Within ML-r²SCAN, the interface between ScIn3 and Si (110), with segregated Sb is found to have an interface energy per unit area of 0.66 J/m^2. Co at the Mg position in magnesium molybdenum nitride Mg3MoN4 [Pnn2, no. 34] was studied in ML-DD-RSH-CAM (remark: further charges may be stable), where its trap level Et − Ev (0/+) equals 1.68 eV. Within ML-r²SCAN, K3DyAs2O6 [P-4m2] (remark: 4f levels left out) is found to have an estimated VBM–CBM gap of 3.92 eV. Within ML-r2SCAN+D3, amorphous Ge35Si6Te42Se17 (remark: a learned potential made the glass) is found to have a ΔE_form of -0.02 eV per atom. The (100) surface of Lu3Sb5O12 [I-43m] (from the bulk band edges) was studied in ML-r²SCAN, where its valence band maximum below the vacuum level equals 5.69 eV. Ba2Ag2Se3 [C2/m] was studied in ML-HSE06, where its estimated VBM–CBM gap equals 1.81 eV. Within ML-r2SCAN with HSE06 band edges, Sn vacancy in SnSiO4 [I41md] (in the growth that favours it most) (remark: further charges may be stable) is found to have a defect formation energy at mid-gap of 6.79 eV. Within ML-r2SCAN+D3, a-Sb33Ge10Se57 (remark: a learned potential made the glass) is found to have an estimated band gap excluding tail states of 1.50 eV. Within ML-r2SCAN+rVV10 with HSE06 band edges, In on the Ca site in Ba3CaIn2Te2Se5 [P21/c, no. 14] (remark: further charges may be stable) is found to have a trap level Et − Ev (−/0) of 1.28 eV. Within ML-r2SCAN and r2SCAN+rVV10, Pt2SnO6 [C2/m] is found to have a static dielectric constant of 10.2. Within ML-r2SCAN+rVV10 with HSE06 band edges, Cs2S (001)/Ar (100) is found to have a valence band offset ΔEv (positive if lower in the substrate) of 6.96 eV. amorphous 78.6In2O3·16.1SnO2·5.4ZnO was studied in ML-r2SCAN+rVV10 (remark: a learned potential made the glass), where its ρ equals 6.85 g/cm^3. Within ML-r2SCANh, Mg(N3)2 [Fddd, no. 70] is found to have a static dielectric constant of 5.42. Within ML-r²SCAN, Fe as a dilute alloying solute in Ir [Fm-3m, no. 225] is found to have a solution enthalpy referenced to the pure solute element of -0.38 eV. the zinc scandium indium sulfide ZnScInS3 [Cmcm, no. 63] (temperature: 300) was studied in ML-r2SCAN+rVV10, where its average LTC at 300 K excluding isotope scattering, from r2SCAN Boltzmann transport calculations equals 1.16 W m⁻¹ K⁻¹. the manganese germanide Mn3Ge [Pm-3m, no. 221] was studied in ML-r²SCAN, where its average linear thermal expansion coefficient at 300 K equals 17.2 ppm/K. Sc2Pd3Ga2 intermetallic [C2/m, no. 12] was studied in ML-r²SCAN, where its formation energy equals -0.82 eV per atom. S on As's site in FeAs4 [C2221] (in the growth that favours it most) was studied in ML-r2SCAN with HSE06 band edges (remark: further charges may be stable), where its defect formation energy at mid-gap equals 0.73 eV. Within ML-r2SCAN+rVV10, the (001) surface of cesium beryllium zirconium selenide Cs2BeZrSe4 [Fddd, no. 70] is found to have a valence band maximum below the vacuum level of 4.73 eV. Within ML-HSE06+D3, Be3Sn8SeO16F12 [P1, no. 1] is found to have an estimated VBM–CBM gap of 3.61 eV. RuAl (110)/X1 oxyorthosilicate-type La2SiO5 (−101) was studied in ML-r2SCAN+rVV10 with HSE06 band edges, where its n-type barrier height equals 2.70 eV. amorphous Pt61Mg39 oxide was studied in ML-r2SCAN with HSE06's shift (remark: a learned potential made the glass; this method failed a lab check), where its estimated band gap energy by the Tauc method equals 3.80 eV. Within ML-r²SCAN, the lead telluride Pb5Te [Imm2, no. 44] is found to have an estimated VBM–CBM gap of 0.00 eV. Within ML-r2SCAN+rVV10, I-42m Ag2ZnSnS4(001) on Pnma SrY2O4(001) (remark: this method failed a lab check) is found to have a W_sep of 0.78 J/m^2. H2SeO3 [P212121, no. 19] was studied in ML-HSE06, where its high-frequency dielectric constant equals 2.86. Within ML-r2SCAN+rVV10 with HSE06 band edges, vanadium at the Sb position in BiSb3Te6 [R-3m, no. 166] (growth conditions most conducive to defect formation) (remark: further charges may be stable) is found to have a defect formation energy at mid-gap of 0.39 eV. Sc(0001) on SrMoO4(001) (scheelite structure) was studied in ML-r2SCAN+rVV10 with HSE06 band edges, where its n-type barrier height equals 0.58 eV. Within ML-r²SCAN, the sodium lithium silver chloride Na2LiAg3Cl6 [C2/m, no. 12] is found to have an estimated VBM–CBM gap of 2.87 eV. Within ML-r2SCAN with HSE06 band edges, Li at the Sr position in Sr6ScAl(BO3)6 [R-3, no. 148] (remark: further charges may be stable) is found to have a trap level Et − Ev (−/0) of 1.67 eV. amorphous 31Al2O3-27.8La2O3-41.3HfO2 (mol%) was studied in ML-r2SCAN with HSE06's shift (remark: a learned potential made the glass; this method failed a lab check), where its estimated band gap energy by the Tauc method equals 5.72 eV. Within ML-r2SCAN with HSE06 band edges, an interstitial H atom in potassium uranium oxide K2UO4 [I4/mmm, no. 139] (remark: further charges may be stable) is found to have a trap level Et − Ev (0/+) of 2.46 eV. Within ML-r2SCAN+rVV10, the (001) surface of ScSb7Te12 [C2/m, no. 12] (from the bulk band edges) is found to have a valence band maximum below the vacuum level of 4.88 eV.